| formula | symmetry | case | method | remark | result |
|---|---|---|---|---|---|
| CsRb2ScV2O8 | P-1 | - | ML-DFT (r2SCAN) | - | bulk modulus B 41.8 GPa |
| Ge | R-3m | dilute Pt solute | ML-r²SCAN+rVV10 | - | enthalpy of dissolution of the solute from its elemental form 0.07 eV |
| melt-quenched amorphous Ge0.17Se0.29S0.54 | - | - | ML-r²SCAN+D3 | a learned potential made the glass | formation energy -0.08 eV/atom |
| Ge2Mn7Pd2Sr | R-3m | neutral Ge vacancy, at the Ge-rich extreme | ML-DFT (r2SCAN) | - | formation energy 2.13 eV |
| As2FrLi4Tl | Cm | at T = 300 K | ML-r²SCAN+rVV10 | - | isotopically pure κph 1.03 W m⁻¹ K⁻¹ |
| Ge3Hf9N10Y5 | Cm | (001) face | ML-DFT (LDA) | - | work function Φ 3.37 eV |
| Ca4Nb2O9 | P21/c | W substituting for Nb | ML-hybrid DFT (HSE06) | further charges may be stable | ε(+1/0) − Ev 4.07 eV |
| Ag4Ga2Sr3 | C2/m | - | ML-DFT (r2SCAN) | - | predicted band gap Eg 0.00 eV |